an ML model of a dielectric-dependent hybrid + SOC predicts that the junction between Pb0.5Ca0.5ZrO3 and Ba0.5Ca0.5Zr0.75Ge0.25O3, (001) orientation, at the in-plane lattice constant of Ba0.5Sr0.5Zr0.75Hf0.25O3 (remark: this method failed a lab check) has a conduction-band edge of Ba0.5Ca0.5Zr0.75Ge0.25O3 above that of Ca0.5Pb0.5ZrO3 of -0.05 eV.